Compound  Method  Valence offset (film less substrate) [eV]
rhombohedral LiRhO2(10-14) on top of cubic Ge(111)  ML-r2SCAN+rVV10 with HSE06 band edges  -1.47
orthorhombic BaCl2(100) on top of cubic Si(110), fit 2  ML-r2SCAN+rVV10 with HSE06 band edges  -3.78